Machine-learning estimates for real and hypothetical materials

We ran ML-HSE06 on tetragonal Ca2GeS4 (#139) and found that its electronic part of the relative permittivity (ε_el) is 5.91.